These calculated values have been blurred a little, so none is exact.

The approximate r2SCAN+rVV10 with HSE06 band edges prediction for the n-type SBH of the wurtzite-type AlN(10−10)/Re(0001) interface is 2.98 eV.
With the approximate r2SCAN with hybrid band edges functional, the conduction-edge offset (Sc1O0.91N0.39 relative to WSe2) for a-ScO0.91N0.39/ML WSe2 (remark: a learned potential made the glass; this method failed its lab check) works out to 1.86 eV.
We consider a-Hf0.7Mg0.3O1.46N0.16/GaN (remark: a learned potential made the glass; this method failed a lab check: barrier for electrons), for which the approximate r2SCAN with hybrid band edges conduction-edge offset (Hf0.7Mg0.3O1.46N0.16 relative to GaN) is about 1.9 eV.
The approximate r2SCAN+rVV10 with HSE06 band edges number for the n-type SBH of a film of cubic CoSi2(111) on rock-salt KI(100) (remark: this method failed a lab check: a barrier's change between two metals on one substrate) is 3.0 eV.
System: a film of orthorhombic LaRh(001) on cubic CrN(100) (remark: this method failed a lab check: a barrier's change between two metals on one substrate); functional: approximate r2SCAN+rVV10 with HSE06 band edges; n-type SBH: about 0.13 eV.
Approximate r2SCAN with HSE06 band edges n-type SBH for the AlGaSb2(001)/VPd3 interface (remark: this method failed its lab check): about 0.4 eV.
Applied to the ML SnSe2/NiSi2(110) interface (remark: this method failed a lab check: a barrier's change between two contacts, against spectra), approximate r2SCAN+rVV10 with HSE06 band edges gives the n-type SBH as 0.7 eV.
Approximate r2SCAN with HSE06 band edges puts the n-type SBH for the 4H-SiC(000-1)/TiSi2 interface (remark: this method failed its lab check) at 1.9 eV.
According to approximate r2SCAN+rVV10 with HSE06 band edges, the n-type SBH for monolayer InSe on Pt(100) (remark: this method failed a lab check: a barrier's change between two contacts, against spectra) equals about 0.4 eV.
Question: For Bi(0001) on Ta2O5(111) (B-type pentoxide structure), what is the n-type SBH in approximate r2SCAN+rVV10 with HSE06 band edges? Answer: about 0.63 eV.
